A fitted model's guesses for known or invented materials (not simulated directly):

According to ML-DFT (r2SCAN), the (101) face of perovskite samarium scandium oxide (remark: 4f levels left out) has an ionisation energy of 5.40 eV.